ML estimates for known or invented materials (not simulated directly).

Crystal, Symmetry, System, Method, Remark, Result
amorphous B40Ti37Si12Ge11 oxide, -, -, ML-DFT (r2SCAN), a learned potential made the glass, static dielectric constant 8.6
KCoP3O9, P-6c2, -, ML-DFT (r2SCAN), -, enthalpy of formation -2.26 eV atom⁻¹
Ca3PbH2, I-4m2, -, ML-DFT (r2SCAN), -, hole effective mass m_p* 0.41 m₀
Pr2Co14Al3, P63/mmc, -, ML-DFT (r2SCAN), -, unscreened plasma frequency 2.99 eV
amorphous Se49As31Te12Ga8, -, -, ML-r2SCAN+D3, a learned potential made the glass, formation energy -0.10 eV atom⁻¹
(MnH4)2SrVF6, P-1, -, ML-r2SCAN+U, -, electron effective mass m* 1.21 m₀
MgSe, P-3m1, -, ML-hybrid DFT (HSE06), -, predicted bandgap energy 3.19 eV
amorphous Zn59Ni41 oxide, -, -, ML-r2SCAN+rVV10, a learned potential made the glass, Young's modulus (Y) 90 GPa
CoP on c-BN(001), -, -, ML-DFT (r2SCAN), -, specific interfacial energy 4.43 J/m2
InGaBr3(001) slab, Pc, -, ML-DFT (r2SCAN), -, surface energy 0.08 J/m2
F-43m ZnSe(110) on P212121 As2O5(100), -, -, ML-r2SCAN+rVV10, this method failed a lab check, work of separation W_sep 0.78 J/m2
Cu5As2, R-3m, -, ML-optB86b-vdW, -, predicted bandgap energy 0.00 eV
ReSi on CdTe(001), -, -, ML-r2SCAN with HSE06 band edges, this method failed a lab check, n-type SBH 0.52 eV
Sc4As3S(100) slab, I4/mmm, -, ML-DFT (r2SCAN), -, surface energy 0.69 J/m2
La6Rh13Cd4, Im-3m, -, ML-DFT (r2SCAN), -, unscreened plasma frequency 2.58 eV
Li2FeMnO4, Pmn21, "(010) surface, from the bulk band edges", ML-r2SCAN+U, -, VBM depth below vacuum 4.97 eV
C10H17N3PbS2, P-1, -, ML-hybrid DFT (HSE06), -, predicted bandgap energy 3.62 eV
Mg(OH)F(101) slab, Pnma, from the bulk band edges, ML-DFT (r2SCAN), -, VBM depth below vacuum 6.87 eV
LaAs2(021) slab, Cc, -, ML-DFT (r2SCAN), -, VBM depth below vacuum 4.05 eV
Ge3TeS2, P3m1, -, ML-r2SCANh, -, ε(0) 85
ZrRuRh2B, P4/mmm, -, ML-DFT (r2SCAN), -, Drude plasma frequency calculated with r2SCAN 3.53 eV
Cu2MnHfS4, Pmn21, -, ML-r2SCAN+rVV10, -, hole effective mass m_p* 2.34 m₀
RbTa3Cu4O10, P63mc, -, ML-hybrid DFT (HSE06), -, predicted bandgap energy 2.93 eV
B3Bi5O8I4Cl4, P4/nmm, -, ML-DD-RSH-CAM with spin-orbit coupling, -, predicted bandgap energy 2.58 eV